Rough figures, taken from calculations and perturbed at random.

In approximate DFT-HSE06, the pairing energy (> 0 is attractive) for neutral defects associated with As on Ge's site next to B on Ge's site in diamond-cubic Ge (Fd-3m) is 0.98 eV.
The approximate DFT-HSE06 data give the pairing energy (> 0 is attractive) for neutral defects for aluminum at the zirconium position paired with silicon at the hafnium position (Al(Zr)–Si(Hf)) in monoclinic ordered Hf₀.₅Zr₀.₅O₂ (Pc, No. 7, ordered alloy structure) as about 0.59 eV.
Within approximate DFT-HSE06, the pairing energy (> 0 is attractive) for neutral defects for Sn on In's site next to a vacancy of Zn in InGaZnO4 (P2/m, an ordered alloy) (remark: Sn_In–v_Zn can rearrange into a lower defect; the host may rearrange around v_Zn(0)) comes to about 2.1 eV.
For the pairing energy (> 0 is attractive) for neutral defects for a tellurium substitutional paired with a native silicon interstitial (Te(Si)–Siᵢ) in diamond cubic Si (Fd3̄m, No. 227) (remark: the host may rearrange around Te_Si–Si_i(0)), the approximate DFT-HSE06 value is about 2.32 eV.
Note on a platinum substitutional paired with a selenium substitutional (Pt(Si)–Se(Si)) in Si-I: pairing energy (> 0 is attractive) for neutral defects with approximate DFT-HSE06 is about 1.6 eV.
When C on Si's site next to a vacancy of O in α-quartz SiO2 (P3221) (remark: C_Si–v_O(0) may not be converged; C_Si–v_O(0) has rearranged away from the named sites) is treated with approximate DFT-HSE06, the pairing energy (> 0 is attractive) for neutral defects is 0.6 eV.
This section concerns aluminum at the tin position paired with indium at the tin position (Al(Sn)–In(Sn)) in rutile SnO₂ (P4₂/mnm, No. 136), whose pairing energy (> 0 is attractive) for neutral defects in approximate DFT-HSE06 is 1.2 eV.
We consider beryllium at the gallium position paired with magnesium at the gallium position (Be(Ga)–Mg(Ga)) in wurtzite GaN (P6₃mc, No. 186), for which the approximate DFT-HSE06 pairing energy (> 0 is attractive) for neutral defects is -0.06 eV.
For N on O's site next to interstitial H in hexagonal La2O3 (P-3m1), the pairing energy (> 0 is attractive) for neutral defects at the approximate DFT-HSE06 level of theory is 4.12 eV.
The short answer is that the approximate DFT-HSE06 pairing energy (> 0 is attractive) for neutral defects for phosphorus at the silicon position paired with a missing silicon atom (P(Si)–v(Si)) in 4H-SiC (remark: P_Si–v_Si can rearrange into a lower defect; v_Si can rearrange into a lower defect) is 1.68 eV.
This section concerns lanthanum at the hafnium position paired with strontium at the hafnium position (La(Hf)–Sr(Hf)) in m-HfO₂ (remark: the host may rearrange around La_Hf–Sr_Hf(0); the host may rearrange around Sr_Hf(0)), whose pairing energy (> 0 is attractive) for neutral defects in approximate DFT-HSE06 is about 0.9 eV.
Estimated pairing energy (> 0 is attractive) for neutral defects for fluorine at the carbon position paired with a missing silicon atom (F(C)–v(Si)) in 4H-SiC (remark: v_Si can rearrange into a lower defect) (approximate DFT-HSE06): about 5.76 eV.
The pairing energy (> 0 is attractive) for neutral defects obtained with approximate DFT-HSE06 for Si on Y's site next to interstitial O in cubic Y2O3 (Ia-3) (remark: the host may rearrange around Si_Y–O_i(0)) is about 3.48 eV.
This section concerns aluminum at the titanium position paired with a missing oxygen atom (Al(Ti)–v(O)) in tetragonal SrTiO₃ (remark: sensitive to the host's soft mode; the perfect host can distort, which the reference lacks), whose pairing energy (> 0 is attractive) for neutral defects in approximate DFT-HSE06 is 3.08 eV.
Approximate DFT-HSE06 predicts the pairing energy (> 0 is attractive) for neutral defects for fluorine at the oxygen position paired with gallium at the aluminum position (F(O)–Ga(Al)) in θ-Al₂O₃ (C2/m, No. 12) to be 0.91 eV.
Approximate DFT-HSE06 pairing energy (> 0 is attractive) for neutral defects for hafnium at the gallium position paired with silicon at the gallium position (Hf(Ga)–Si(Ga)) in β-Ga₂O₃: -0.18 eV.
According to approximate DFT-HSE06, the pairing energy (> 0 is attractive) for neutral defects for oxygen at the fluorine position paired with a missing fluorine atom (O(F)–v(F)) in cubic CaF₂ equals 3.9 eV.
Here the pairing energy (> 0 is attractive) for neutral defects for beryllium at the silicon position paired with a hydrogen interstitial defect (Be(Si)–Hᵢ) in 4H-SiC (P6₃mc, No. 186) is given by approximate DFT-HSE06 as 4.81 eV.
